| Formula | Symmetry | Case | Method | Remark | Result |
|---|---|---|---|---|---|
| Mg impurity in W at T = 650 K | - | - | ML-r2SCAN meta-GGA | - | free energy of solute segregation to grain boundaries -0.76 eV |
| CaSnO3/AgSbO3 heterostructure, pseudomorphic on NdGaO3(001) | - | - | an ML model of a dielectric-dependent hybrid with spin–orbit coupling | this method failed a lab check | valence band offset (first layer relative to the second layer) -1.42 eV |
| In0.5Ga0.5As0.875Sb0.125/CdS0.6875Se0.125Te0.1875 heterostructure, pseudomorphic on InP0.75Sb0.25(001) | - | - | ML-HSE06 with spin–orbit coupling | this method failed a lab check | conduction band offset (second layer relative to the first layer) 0.24 eV |
| ScTaAl4(210) surface | F-43m, no. 216 | - | ML-r2SCAN meta-GGA | - | workfunction 4.05 eV |
| Sr3Lu2O6 | I4/mmm, no. 139 | 300 K | ML-r2SCAN meta-GGA | - | lattice thermal conductivity κl in the absence of isotopic disorder 2.30 W m⁻¹ K⁻¹ |
| Y2Si2O7 | P21/c, no. 14 | substitutional P on the Si site (P_Si), growth conditions most conducive to defect formation | ML-r2SCAN with HSE06 band edges | further charges may be stable | formation energy for EF in the middle of the band gap 0.03 eV |
| Mn5Si3 on AlGaN2(10-10) | - | - | ML-r2SCAN with HSE06 band edges | this method failed a lab check | n-type Schottky barrier height 1.74 eV |
| beta-W | - | dilute solid solution of zinc | ML-r2SCAN meta-GGA | - | solution energy referenced to the solute's elemental chemical potential 0.99 eV |
| InAs0.625P0.375/InAs0.0625P0.9375 heterostructure, pseudomorphic on In0.625Ga0.375As(001) | - | - | ML-HSE06 with spin–orbit coupling | this method failed a lab check | conduction band offset (second layer relative to the first layer) 0.26 eV |
| AlAs0.0625P0.9375/Al0.8125Ga0.1875As0.5625P0.4375 heterostructure, pseudomorphic on In0.25Ga0.75P(001) | - | - | ML-HSE06 with spin–orbit coupling | this method failed a lab check | valence band offset (first layer relative to the second layer) -0.36 eV |
| PbO(100)/AlAs(111)A interface | - | - | ML-r2SCAN+rVV10 | this method failed a lab check | work of interfacial separation 0.49 J/m^2 |
| In0.6875Al0.3125Sb/Hg0.4375Mg0.5625Te on CdTe(001) | - | - | ML-HSE06 with spin–orbit coupling | this method failed a lab check | valence band offset (first layer relative to the second layer) 0.70 eV |